ML-r2SCAN + SOC predicts that Sr₂ScGaO₅ (space group Imma, orthorhombic) has a r2SCAN+SOC band gap of 3.46 eV.